The ML-estimated energy gap of Ag2ZrF2(SO3)2 equals 3.74 electron-volts.
The ML-estimated energy gap of lithium strontium selenide (Li2Sr2Se3) equals 4.95 electron-volts.
The ML-estimated electrical resistivity of intermetallic SmInPt5 equals 65 μΩ cm.
The ML-estimated workfunction of KBrCl2 equals 6.5 electronvolts.
The ML-estimated energy gap of aluminum gallium oxide (Al0.04Ga1.96O3) equals 4.77 electron-volts.
The ML-estimated energy gap of silver phosphide (Ag5P2) equals 0.01 electron-volts.
The ML-estimated average volume per atom of Li4Na2KB7O14 equals 10.77 Å³.
The ML-estimated energy gap of CaH2S2O6 equals 6.07 electron-volts.